crystal	method	remark	result
AlN (10$\bar{1}$0) with a ZrGa$_{2}$ overlayer	ML-r²SCAN with HSE06 band edges	this method failed a lab check	electron barrier 2.41 eV
GaAs$_{0.3125}$P$_{0.6875}$/In$_{0.0625}$Al$_{0.9375}$P on Ge(110)	ML-HSE06 + spin-orbit coupling	this method failed a lab check	electron barrier from the first layer into the second -0.30 eV